Task: estimate the ML-DFT-r2SCAN result for orthorhombic BaFeIn₂Sn (Imm2, orthorhombic).
Answer: CIE L* 79.1

Task: estimate the ML-DFT-r2SCAN result for monoclinic Cu₂Ni₂Mg (C2/c, monoclinic).
Answer: CIE L* 81.6

Q: What does ML-DFT-r2SCAN give for cubic ZrTiW₄ (I4̄3m, cubic)?
A: The CIE L* is 81.1.

Task: estimate the ML-DFT-r2SCAN result for tetragonal Ca₂F₂Ga (I4/mmm, tetragonal).
Answer: CIE L* 75.2